According to ML-DFT (r2SCAN), Pd20Cu3B6 (331) (space group Fm-3m, #225) has an adsorption energy of CO by r2SCAN of -1.73 eV.

According to ML-r2SCAN+rVV10, LiCd2Zn2AlS6 (space group I-42d, #122) has a mean electron effective mass of 0.247 m_e.

At the ML-DFT (r2SCAN) level, K4TbNd3Zn3CdTe12 (space group Cm, #8) (remark: 4f levels left out) shows an estimated band gap of 1.39 eV.

At the ML-r2SCAN+D3 level, a-Ge–As–S (33 at.% Ge, 10 at.% As and 57 at.% S) (remark: a learned potential made the glass) shows a formation energy of -0.20 eV/atom.

At the ML-r2SCAN+rVV10 level, La8Sb3PN4 (space group R3m, #160) shows a plasma frequency of 0.95 eV.

At the ML-DFT (r2SCAN) level, the AlGaN2 (000-1)–RhSn2 interface shows an interface energy of 2.05 J/m².

At the ML-DFT (r2SCAN) level, AgHfLi2Se6 (2-1-11) (space group P-31m, #162) shows a work function of 5.51 eV.

At the ML-r2SCAN+rVV10 level, LaHIF (space group P-3m1, #164) shows a hole mass of 1.69 m_e.

At the ML model of a dielectric-dependent hybrid+SOC level, SrZr0.75Sn0.25O3/KTa0.25Nb0.75O3 on BaTiO3(001) (remark: this method failed a lab check) shows a hole barrier from the first layer into the second of -0.50 eV.

At the ML-DFT (r2SCAN) level, the (10-10) face of Ca (calcium) (space group P63/mmc, #194) shows a surface energy of 0.52 J/m2.

According to ML-r2SCAN+rVV10 with HSE06 band edges, P63/mmc Re(10-11) on Pmn21 Cu2HgSiS4(010) (remark: this method failed a lab check) has an electron barrier of 0.69 eV.

At the ML-r2SCAN with HSE06 band edges level, a barium vacancy in BaSi4O9 (space group Pmmn, #59) (in the growth that favours it most) (remark: further charges may be stable) shows a formation energy with Fermi level in mid gap of 0.95 eV.

At the ML-r2SCAN with HSE06 band edges level, a sulfur-on-magnesium antisite in Cs2MgS3 (space group C2/m, #12) (in the growth that favours it most) (remark: further charges may be stable) shows a formation energy with Fermi level in mid gap of 0.96 eV.

At the ML-r2SCAN+rVV10 level, LiB3O5 (lithium triborate) (space group Pna21, #33) shows a shear modulus of 52 GPa.

According to ML-DFT (r2SCAN), BaSrAl4O8 (space group Imm2, #44) has a static dielectric constant of 9.7.

According to ML-hybrid DFT (HSE06), a nitrogen-on-yttrium antisite in ScYN2 (space group I-42d, #122) (remark: further charges may be stable) has a transition level above valence band (+1/0) of 1.30 eV.

According to ML-DFT (r2SCAN), Zr4V8Ag5Au6O12 (space group Pnma, #62) (remark: without LO-TO splitting) has a highest zone-center phonon frequency of 637 cm-1.

According to ML-DFT (r2SCAN), NdAuS (space group P63mc) has a formation energy of -1.50 eV/atom.

According to ML-DFT (r2SCAN), Ni6Cd2CN (space group P4/mmm, #123) has a bulk modulus of 199 GPa.

At the ML-r2SCAN+rVV10 level, a film of Cd (0001) on Ti-ended Ti2SC (0001) (remark: this method failed a lab check) shows a work of separation of 2.91 J/m².

According to ML-r2SCAN+rVV10, the (10-1) surface of Sr4La3In3Sb2S16 (space group C2/c) (from the bulk band edges) has an ionization energy of 5.19 eV.

At the ML-r2SCAN+rVV10 level, Y4SbPTe2 (001) (space group I-4m2, #119) shows a work function of 3.42 eV.

At the ML-r2SCAN with HSE06's shift level, a-AlCaBaON (21.3 at.% Al, 15.8 at.% Ca, 13.7 at.% Ba, 24.6 at.% O and 24.6 at.% N) (remark: a learned potential made the glass; this method failed a lab check) shows an estimated Tauc gap of 2.89 eV.

At the ML-DFT (r2SCAN) level, Al3Sb on top of ZrO2, interfacial oxygen 7 nm⁻² (remark: a learned potential made the glass; this method failed a lab check) shows an effective work function of 3.64 eV.